Compound; Theory; Remark; Valence-band edge of the first layer above that of the second layer [eV]
Si/In0.1875Ga0.8125As0.625P0.375, coherently strained to (110)-oriented GaAs0.34P0.66; ML-HSE06 with spin–orbit coupling; this method failed a lab check; -0.2
In0.375Ga0.625As0.6875Sb0.3125/In0.3125Al0.6875As0.4375P0.5625, coherently strained to (001)-oriented InP; ML-HSE06 with spin–orbit coupling; this method failed a lab check; 0.8
Al0.5625Ga0.4375As0.0625Sb0.9375/InAs, coherently strained to (001)-oriented In0.25Al0.75As; ML-HSE06 with spin–orbit coupling; this method failed a lab check; 0.5
In0.0625Ga0.9375As/Zn0.75Cd0.25S0.4375Se0.5625 on Ge(110); ML-HSE06 with spin–orbit coupling; this method failed a lab check; 1.2
InGaAs (6.25% In)/AlAsP (56.25% P), coherently strained to (001)-oriented GaAs; ML-HSE06 with spin–orbit coupling; this method failed a lab check; 0.8
In0.8125Ga0.1875As0.6875P0.3125/Al0.625Ga0.375As0.125Sb0.875, coherently strained to (001)-oriented InP; ML-HSE06 with spin–orbit coupling; this method failed a lab check; -0.6
InGaAs (81.25% In)/MgS, coherently strained to (110)-oriented GaAs; ML-HSE06 with spin–orbit coupling; this method failed a lab check; 2.5
In0.125Al0.25Ga0.625Sb/In0.625Ga0.375As on InAs0.125P0.875(001); ML-HSE06 with spin–orbit coupling; this method failed a lab check; 0.8
CdS/Al0.75Ga0.25As0.625P0.375, coherently strained to (001)-oriented InP; ML-HSE06 with spin–orbit coupling; this method failed a lab check; -1.1
In0.0625Al0.375Ga0.5625Sb/HgCdSe (50% Hg), coherently strained to (001)-oriented GaSb; ML-HSE06 with spin–orbit coupling; this method failed a lab check; 0.9
InAlAs (25% In)/InGaP (43.75% In), coherently strained to (001)-oriented InP; ML-HSE06 with spin–orbit coupling; this method failed a lab check; -0.1
CdTe/CdSe, coherently strained to (001)-oriented CdTe; ML-HSE06 with spin–orbit coupling; this method failed a lab check; 0.4